Surrogate-model predictions

With surrogate HSE, we obtain for the Al-Hf pair (Al_Sn–Hf_Sn) in rutile tin dioxide in No. 136 a binding energy of the complex (neutral pair from neutral constituents, energy cost of separating the pair) of 0.19 eV. Calculations on Ca migration by the vacancy mechanism in ZrO2 in P42/nmc (tetragonal, on Zr's site, paired with a vacancy of Zr, charge -6) with surrogate r²SCAN yield a migration barrier of 3.03 eV. With ML-predicted HSE, we obtain for Al on Hf's site next to Si on Zr's site in HfZrO4 in Pc (an ordered alloy) a binding energy of the complex (Al_Hf^+ + Si_Zr^+ ⇌ (Al_Hf–Si_Zr)^2+, energy cost of separating the pair) of 0.72 eV. With ML-predicted r²SCAN, we obtain for interstitial W (W_i) diffusion in gallium arsenide (singly positive) a migration barrier of 1.25 eV. Calculations on Be on In's site next to interstitial F in bixbyite In2O3 in Ia-3 with ML-predicted HSE yield a binding energy of the complex (EF at midgap, energy cost of separating the pair) of 0.5 eV. Calculations on the Ga-Cu pair (Ga_Cd–Cu_i) in cadmium telluride with estimated HSE yield a binding energy of the complex (Ga_Cd^+ + Cu_i^+ + 2 e⁻ ⇌ (Ga_Cd–Cu_i)^0, energy cost of separating the pair) of -0.19 eV. Calculations on Sn migration by the vacancy mechanism in CaF2 in Fm-3m (fluorite-type, on Ca's site, paired with a vacancy of Ca, charge 0) with ML-HSE yield a migration barrier of 2.38 eV. Calculations on the Fe-Mn pair (Fe_i–Mn_i) in silicon with ML-HSE (remark: shallow levels aren't counted) yield a (+/2+) defect level above the top of the valence band of 0.34 eV. With ML-HSE, we obtain for the Ba-vacancy pair (Ba_Si–Vac_C) in 4H-silicon carbide in No. 186 a binding energy of the complex (EF at midgap, energy cost of separating the pair) of 5.57 eV. With surrogate HSE, we obtain for the Hf-Sb pair (Hf_Ge–Sb_Ge) in rutile germanium dioxide a binding energy of the complex (neutral pair from neutral constituents, energy cost of separating the pair) of 0.04 eV. With estimated HSE, we obtain for the Be-Ga pair (Be_Zr–Ga_Zr) in zircon-type ZrSiO4 a binding energy of the complex (Be_Zr^- + Ga_Zr^- ⇌ (Be_Zr–Ga_Zr)^2-, energy cost of separating the pair) of 0.15 eV. With estimated HSE, we obtain for the O-W pair (O_N–W_B) in h-boron nitride in No. 194 a binding energy of the complex (O_N^0 + W_B^- ⇌ (O_N–W_B)^-, energy cost of separating the pair) of 2.8 eV. Calculations on the Hf-Zr pair (Hf_In–Zr_Zn) in IGZO in No. 10 (ordered arrangement of the alloy atoms) with surrogate HSE yield a binding energy of the complex (Hf_In^+ + Zr_Zn^2+ ⇌ (Hf_In–Zr_Zn)^3+, energy cost of separating the pair) of -0.32 eV. Calculations on interstitial In (In_i) diffusion in tungsten diselenide in No. 194 (bulk 2H, singly positive) with ML-HSE yield a migration barrier of 1.5 eV. Calculations on the Li-Re pair (Li_Sc–Re_Sc) in bixbyite scandium oxide with ML-HSE yield a binding energy of the complex (Li_Sc^2- + Re_Sc^0 ⇌ (Li_Sc–Re_Sc)^2-, energy cost of separating the pair) of 0.21 eV. With estimated HSE, we obtain for Mg on Al's site next to Sc on Al's site in alpha-Al2O3 in R-3c a binding energy of the complex (neutral pair from neutral constituents, energy cost of separating the pair) of 0.24 eV.